Surrogate-model predictions

ML-estimated HSE06 run on hexagonal La2O3 in P-3m1, La_O substitution beside substitutional C on the La sublattice finished: binding energy (attraction positive) for C_La(+2) + La_O(+5) → C_La–La_O(+7) = 1.54 eV
estimated HSE06 run on 4H-SiC in P63mc, Al_Si-W_Si complex finished: binding energy (positive if they attract) (Al_Si(-1) + W_Si(0) → Al_Si–W_Si(-1)) = 0.09 eV
ML-predicted HSE06 run on bulk hexagonal BN, N on B's site next to interstitial Mn finished: pair binding energy (N_B(-1) + Mn_i(0) → N_B–Mn_i(-1)) = 3.58 eV
estimated HSE06 run on 2H-WSe2 in P63/mmc, substitutional C on the W site directly beside S substituting for Se finished: binding energy for E_F pinned at the conduction band's bottom = 0.04 eV
ML-predicted HSE06 run on α-quartz GeO2 in P3121, first-neighbour pair formed by In at a site normally held by Ge and N at a site normally held by O finished: binding energy with the Fermi level at the conduction band's bottom = -1.2 eV
surrogate HSE06 run on monoclinic HfO2, Mo_Hf-P_O complex finished: pair binding energy for a Fermi level at the conduction band's bottom = 0.32 eV
ML-estimated HSE06 run on zinc-blende GaP, Si on Ga's site next to interstitial Be finished: pair binding energy (Si_Ga(+1) + Be_i(0) → Si_Ga–Be_i(+1)) = 0.37 eV
ML-predicted hybrid DFT (HSE06) run on theta-Al2O3 in C2/m, N on O's site next to interstitial vanadium (V, which isn't a vacancy) finished: binding energy (positive if they attract) (N_O(-1) + vanadium_i(+2) → N_O–vanadium_i(+1)) = 2.08 eV
estimated HSE06 run on Hf0.5Zr0.5O2 in hafnia's polar orthorhombic form, with Hf and Zr in alternate (001) planes, substitutional Ge on the Zr sublattice next to an O interstitial finished: binding energy (positive if they attract) (Fermi level at the host's own trapped hole's level) = 0.34 eV
ML-predicted HSE06 run on wurtzite GaN, V_N-Be_i pair finished: stabilization energy of the pair in v_N(-1) + Be_i(+2) → v_N–Be_i(+1) = 2.68 eV
ML-HSE06 run on germanium, Ga on Ge's site next to interstitial Mn finished: stabilization energy of the pair in Ga_Ge(-1) + Mn_i(+2) → Ga_Ge–Mn_i(+1) = 0.83 eV
ML-estimated HSE06 run on InGaZnO4 in P2/m, cadmium atom occupying a gallium site paired with hafnium substituting for indium, an ordered alloy finished: charge-conserving binding energy for Cd_Ga(0) + Hf_In(+1) → Cd_Ga–Hf_In(+1) = 0.19 eV
estimated HSE06 run on Si2N2O in Cmc21, Te_N-V_N pair finished: defect-pair binding energy for Te_N(0) + v_N(-1) → Te_N–v_N(-1) = 2.31 eV
ML-HSE06 run on β-Ga2O3, nearest-neighbor pair of substitutional tantalum on the gallium sublattice and molybdenum on the gallium site finished: binding energy for Mo_Ga(0) + Ta_Ga(+1) → Mo_Ga–Ta_Ga(+1) = 0.25 eV
ML-HSE06 run on monoclinic ZrO2 in P21/c, complex of an extra N atom between lattice sites and a single O vacancy at nearest-neighbour separation finished: Fermi-level-dependent binding energy at the host's own trapped hole's level = -0.12 eV
ML-estimated HSE06 run on β-Si3N4 in P63/m, nearest-neighbor pair of an O interstitial and a S_N substitution finished: binding energy (positive if they attract) (S_N(+1) + O_i(-2) → S_N–O_i(-1)) = 2.28 eV
ML-HSE06 run on zinc-blende GaAs, Sc substituting for Ga as a nearest neighbour of a vacant As site finished: equilibrium binding energy at the valence band's top = 0.37 eV
estimated HSE06 run on 2H-WS2 in P63/mmc, Al on W's site next to a vacancy of S finished: neutral binding energy = 0.42 eV
surrogate HSE06 run on rutile TiO2 in P42/mnm, Nb_Ti-Si_Ti complex finished: complex binding energy, Nb_Ti(+1) + Si_Ti(+1) → Nb_Ti–Si_Ti(+2) = 0.01 eV
ML-predicted HSE06 run on C in Fd-3m, F_i interstitial beside a Ti_C substitution finished: binding energy with pair and constituents neutral = 2.92 eV
ML-HSE06 run on zinc-blende InP in F-43m, N_i defect adjacent to Mg substituting for In finished: binding energy (positive if they attract) (Mg_In(-1) + N_i(+1) → Mg_In–N_i(0)) = 0.89 eV
ML-predicted HSE06 run on wurtzite ZnO, nearest-neighbour pair of Nb at a site normally held by Zn and the Li interstitial finished: neutral complex dissociation energy = -0.44 eV
ML-predicted HSE06 run on c-Si, Pd_Si-Sn_Si pair finished: binding energy associated with Pd_Si(+2) + Sn_Si(0) → Pd_Si–Sn_Si(+2) = 0.24 eV
estimated HSE06 run on cuprite (Cu2O), nearest-neighbor pair of a vacancy on the oxygen site and sulfur in place of one oxygen atom finished: binding energy for all-neutral constituents = 0.08 eV
surrogate HSE06 run on wurtzite AlN, substitutional B on the Al sublattice next to Mn in place of one Al atom finished: binding energy (positive if they attract) (B_Al(0) + Mn_Al(+2) → B_Al–Mn_Al(+2)) = 0.45 eV
estimated HSE06 run on rock-salt MgO, single Al atom replacing Mg and one S atom in place of a host O atom side by side finished: binding energy for all-neutral constituents = 0.26 eV
estimated HSE06 run on bixbyite Y2O3, C substituting for Y next to a single Hf atom replacing Y finished: charge-neutral pair binding energy = 2.37 eV
ML-predicted HSE06 run on zinc-blende SiGe in F-43m, substitutional Ta on the Si site and an interstitial F atom side by side, an ordered alloy finished: reaction energy gain for Ta_Si(0) + F_i(-1) → Ta_Si–F_i(-1) = 0.48 eV
ML-estimated HSE06 run on tetragonal SrTiO3 in I4/mcm, Ba_Ti-H_i pair finished: reaction energy gain for Ba_Ti(-2) + H_i(+1) → Ba_Ti–H_i(-1) = 0.14 eV
estimated HSE06 run on α-quartz SiO2 in P3221, P on Si's site next to Sb on Si's site finished: binding energy at E_F = the valence band's top = -0.9 eV
ML-predicted HSE06 run on zircon, ZrSiO4, Zr vacancy next to a Mn atom at an interstitial site finished: binding energy with pair and constituents neutral = 9.65 eV